Rough figures, taken from calculations and perturbed at random

Compound, Symmetry, System, Method, Remark, Binding energy (positive if they attract) (Sn_Hf(+1) + N_i(+3) + h⁺ → Sn_Hf–N_i(+5)) [eV]
monoclinic HfO2, P2_1/c, pair made of N in an interstitial position and a Sn-for-Hf substitution, approximate HSE06, Sn_Hf–N_i(+5) may not be converged; N_i can rearrange into a lower defect, 0.76